Predictions of a model fitted to DFT (not calculations):

- Os(0001) on CaWO4(001) (scheelite structure): ML-r2SCAN+rVV10 with HSE06 band edges electron Schottky barrier 1.57 eV
- intermetallic CePtLa (Pmmn, no. 59), neutral platinum vacancy, μ_Pt at the Pt-rich limit: ML-r2SCAN defect formation energy 3.41 eV
- manganese oxide MnO2 (P-1, no. 2): ML-r2SCAN (remark: without LO-TO splitting) ω_max(Γ) 760 cm-1
- C19H12BrN (P-1, no. 2): ML-r2SCAN+rVV10 effective mass of electrons 5.5 mₑ
- KNbO3/AgTaO3 on PbSnO3(001): an ML model of a dielectric-dependent hybrid with spin–orbit coupling (remark: this method failed a lab check) CBM of AgTaO3 relative to KNbO3 0.76 eV
- Cu31OsTe16S32 (Cm, no. 8): ML-r2SCAN+rVV10 formation energy -0.15 eV per atom
- Nb0.82Ge0.11Si0.07O2.41 glass: ML-r2SCAN with HSE06's shift (remark: a learned potential made the glass; this method failed a lab check) estimated Tauc gap 4.24 eV
- lanthanum scandium titanium sulfide La2ScTiS6 (P2_1/c, no. 14): ML-r2SCANh clamped-ion dielectric permittivity ε(∞) 7.19
- TaN(11-20) [P-62m]/ScPO4(110) [I4_1/amd]: ML-r2SCAN+rVV10 with HSE06 band edges (remark: this method failed a lab check) electron Schottky barrier 3.14 eV
- Hg2SiBr3 (C222, no. 21): ML-r2SCAN+rVV10 shear elastic modulus 4.50 GPa
- Li2BeSiO4 (I-42m), (102) surface: ML-r2SCAN surface formation energy 1.24 J m-2
- SrSiO3 (P-1), N on O's site: ML-r2SCAN with HSE06 band edges (remark: further charges may be stable) (0/+1) level relative to the valence band maximum 0.92 eV
- Ca2SiO4 (I-4, no. 82): ML-r2SCAN+rVV10 bulk modulus B 92 GPa
- (2-1-12)-oriented NdAlTeO6 surface (P312, no. 149): ML-r2SCAN (remark: 4f levels left out) ionization potential (IP) 6.60 eV
- Cr(110)–1L-PtS2 interface: ML-r2SCAN+rVV10 Wad (unrelaxed) 2.63 J m-2
- SrTaOF5 (Pmmn), (001) surface, from the bulk band edges: ML-r2SCAN ionization potential (IP) 8.92 eV
- Sc2NiSiO6 (Pnma, no. 62): ML-r2SCAN+U formation energy -3.14 eV per atom
- Mo2C/c-BN(110) interface: ML-r2SCAN with HSE06 band edges (remark: this method failed a lab check) electron Schottky barrier 2.97 eV
- W(110) on B-ended AlB2(10−14) (aluminium diboride structure): ML-r2SCAN+rVV10 (remark: this method failed a lab check) work of interfacial separation per unit area 4.27 J m-2
- strontium nickel tungsten oxide Sr2NiWO6 (C2/m, no. 12), (001)-oriented surface, from the bulk band edges: ML-r2SCAN ionization potential (IP) 4.64 eV
- (001)-oriented NTe2O7 surface (Pnma, no. 62): ML-r2SCAN WF 6.56 eV
- Hf0.61H0.39 glass (ρ = 2.269 g/cm³): ML-r2SCAN (remark: a learned potential made the glass) total dielectric constant (electronic + ionic) 16.4
- double perovskite Ca2InNbO6, chromium-on-niobium substitution, defect formation energy minimized over growth conditions: ML-r2SCAN with HSE06 band edges (remark: further charges may be stable) defect formation energy with EF halfway between the VBM and CBM 0.21 eV
- cesium iron telluride CsFeTe2 (I-4m2, no. 119): ML-r2SCAN+rVV10 effective mass of holes 0.77 mₑ
- zinc scandium oxide ZnSc2O4 (I4_1/a, no. 88), (101)-oriented surface, from the bulk band edges: ML-HSE06 ionization potential (IP) 6.07 eV
- Sn(100) on InTaO4(010) (wolframite structure): ML-r2SCAN+rVV10 with HSE06 band edges electron Schottky barrier 1.79 eV
- magnesium vanadium cadmium oxide Mg3V2Cd7O15 (R3, no. 146): ML-r2SCAN estimated energy band gap 1.84 eV
- NaLi2Bi3As4Au (P-42m, no. 111): ML-r2SCAN+rVV10 shear elastic modulus 15.3 GPa
- intermetallic Ca6Zr9V5Fe20 (Cmmm, no. 65): ML-r2SCAN formation energy 0.06 eV per atom
- MoW/amorphous Al2O3 stack: ML-r2SCAN (remark: a learned potential made the glass; this method failed a lab check) metal gate effective work function 4.00 eV
- beryllium tin fluoride BeSn2F6 (C2/c, no. 15): ML-r2SCAN (remark: without LO-TO splitting) ω_max(Γ) 786 cm-1
- Y3Zn2 (P4/mmm): ML-r2SCAN formation energy -0.29 eV per atom